Calculated results with some random noise added

{"formula": "diamond cubic Si", "sg": "Fd-3m", "case": "N on Si's site next to a vacancy of Si", "xc": "approximate DFT-HSE06", "association energy (positive = bound) for N_{Si}× + V_{Si}′ ⇌ (N_{Si}–V_{Si})′ [eV]": 2.67}
{"formula": "monoclinic HfO2", "sg": "No. 14", "case": "C-on-O substitution next to a Lu-on-Hf substitution", "xc": "approximate DFT-HSE06", "association energy (positive = bound) for C_{O}′′ + Lu_{Hf}′ ⇌ (C_{O}–Lu_{Hf})′′′ [eV]": -0.83}
{"formula": "zinc-blende GaP", "sg": "F-43m", "case": "O on P's site next to Zn on Ga's site", "xc": "approximate DFT-HSE06", "association energy (positive = bound) for Fermi level in the middle of the gap [eV]": 1.05}
{"formula": "4H-SiC", "sg": "P63mc", "case": "As on Si's site next to Ge on Si's site", "xc": "approximate DFT-HSE06", "association energy (positive = bound) for Fermi level at the conduction band minimum [eV]": -0.16}
{"formula": "α-Al2O3", "sg": "R-3c", "case": "Ga on Al's site next to Hf on Al's site", "xc": "approximate DFT-HSE06", "association energy (positive = bound) for neutral defects [eV]": 0.22}
{"formula": "zinc-blende ZnSe", "case": "Li-on-Zn substitution next to a Se vacancy", "xc": "approximate DFT-HSE06", "association energy (positive = bound) for Fermi level at the conduction band minimum [eV]": 0.75}
{"formula": "wurtzite GaN", "case": "C-on-Ga substitution next to a Li-on-Ga substitution", "xc": "approximate DFT-HSE06", "remark": "the host may rearrange around C_Ga–Li_Ga(+2)", "association energy (positive = bound) for C_{Ga}•• + Li_{Ga}× ⇌ (C_{Ga}–Li_{Ga})•• [eV]": 1.79}
{"formula": "beta-Si3N4", "sg": "P63/m", "case": "Al on Si's site next to B on Si's site", "xc": "approximate DFT-HSE06", "association energy (positive = bound) for Al_{Si}× + B_{Si}× ⇌ (Al_{Si}–B_{Si})× [eV]": 0.55}
{"formula": "rutile GeO2", "sg": "P42/mnm", "case": "Ga on Ge's site next to Si on Ge's site", "xc": "approximate DFT-HSE06", "association energy (positive = bound) for Ga_{Ge}′ + Si_{Ge}× ⇌ (Ga_{Ge}–Si_{Ge})′ [eV]": 0.06}
{"formula": "C", "sg": "Fd-3m", "case": "B on C's site next to interstitial C", "xc": "approximate DFT-HSE06", "association energy (positive = bound) for Fermi level at the conduction band minimum [eV]": -0.84}
{"formula": "rock-salt MgO", "case": "B-on-Mg substitution next to a B-on-Mg substitution", "xc": "approximate DFT-HSE06", "association energy (positive = bound) for B_{Mg}′ + B_{Mg}× ⇌ (B_{Mg}–B_{Mg})′ [eV]": 4.1}
{"formula": "cubic Y2O3", "sg": "Ia-3", "case": "Si on Y's site next to interstitial O", "xc": "approximate DFT-HSE06", "remark": "the host may rearrange around Si_Y–O_i(+3)", "association energy (positive = bound) for Si_{Y}•• + O_{i}• ⇌ (Si_{Y}–O_{i})••• [eV]": 0.97}